Machine-learning estimates, not calculations

Within ML-estimated r2SCAN+rVV10, a film of Na(100) on LuVO₄(110) (remark: this method failed a lab check: work of separation) is found to have a work of separation of 0.76 J/m².
Within ML-estimated r2SCAN+rVV10, Fm-3m ZrN(100) on I4/mcm CuAl2(101) is found to have a work of separation of 1.79 J/m².
Within ML-estimated r2SCAN+rVV10, Fddd SrN6(011) on Fd-3m Ge(100) is found to have a work of separation of 0.37 J/m².
Within ML-estimated r2SCAN+rVV10, Pm-3m HfRu(110) on Cmcm FeAl6(100) is found to have a work of separation of 3.45 J/m².
Within ML-estimated r2SCAN+rVV10, the interface between Ti(0001) and KCl(001) (rock salt structure) (remark: this method failed a lab check: a work of adhesion's change between two substrates) is found to have a work of separation of 0.53 J/m².
a film of NbAs(001) on BaNbO₃(100) was studied in ML-estimated r2SCAN+rVV10, where its work of separation equals 3.04 J/m².
Within ML-estimated r2SCAN+rVV10, Fm-3m ZrB12(110) on Pnma GdGaO3(100) (remark: this method failed a lab check: work of separation) is found to have a work of separation of 2.32 J/m².
Within ML-estimated r2SCAN+rVV10, a film of Ni₃P(101) on Se(101̄0) (remark: this method failed a lab check: work of separation) is found to have a work of separation of 2.14 J/m².
Within ML-estimated r2SCAN+rVV10, a film of Ni₂Si(100) on Ni(110) is found to have a work of separation of 4.66 J/m².
Within ML-estimated r2SCAN+rVV10, I4/m Nb5Se4(110) on Fd-3m Ge(111) (remark: this method failed a lab check: work of separation) is found to have a work of separation of 1.2 J/m².
Within ML-estimated r2SCAN+rVV10, a film of NbAs₂(201̄) on TaB(010) is found to have a work of separation of 3.84 J/m².
Fd-3m ZrMo2(110) on Fm-3m Ir(100) was studied in ML-estimated r2SCAN+rVV10, where its work of separation equals 5.87 J/m².
the interface between AgMg(110) and Y-terminated YB₂(112̄1) (aluminium diboride structure) was studied in ML-estimated r2SCAN+rVV10 (remark: this method has passed no lab check, and failed one on pairs that react), where its work of separation equals 1.54 J/m².
Within ML-estimated r2SCAN+rVV10, Fm-3m Pd(100) on Fm-3m PtIn2(111) is found to have a work of separation of 2.69 J/m².
Within ML-estimated r2SCAN+rVV10, Fm-3m CoSi2(110) on Fm-3m InTe(111) is found to have a work of separation of 1.6 J/m².
Within ML-estimated r2SCAN+rVV10, Tl(0001) on RuB2(210) (ruthenium diboride structure) (remark: this method has passed no lab check, and failed one on pairs that react) is found to have a work of separation of 1.56 J/m².
Pm-3n V3Si(100) on P42/mnm ZnSb2O6(100) was studied in ML-estimated r2SCAN+rVV10 (remark: this method failed a lab check: work of separation), where its work of separation equals 4.38 J/m².
Within ML-estimated r2SCAN+rVV10, a film of GaSb(110) on RuSb₂(010) is found to have a work of separation of 1.34 J/m².
a film of LiPb(101̄1) on InI(010) was studied in ML-estimated r2SCAN+rVV10 (remark: this method failed a lab check: work of separation), where its work of separation equals 0.51 J/m².
Im-3m K(100) on R-3c Ni3C(11-23) was studied in ML-estimated r2SCAN+rVV10, where its work of separation equals 1.54 J/m².
Within ML-estimated r2SCAN+rVV10, a film of NbSe₂(0001) on CuAlS₂(101) (remark: this method failed a lab check: work of separation) is found to have a work of separation of 0.35 J/m².
Within ML-estimated r2SCAN+rVV10, the interface between Sr(001) and AlF₃(011̄2) (rhombohedral trifluoride structure) (remark: this method failed a lab check: a work of adhesion's change between two substrates) is found to have a work of separation of 0.82 J/m².
Within ML-estimated r2SCAN+rVV10, a film of Bi₂Al₄O₉(010) on CaPtF₆(011̄2) is found to have a work of separation of 0.23 J/m².
a film of rhombohedral LaAlO₃(112̄0) on SiC(110) (F4̄3m) was studied in ML-estimated r2SCAN+rVV10, where its work of separation equals 3.3 J/m².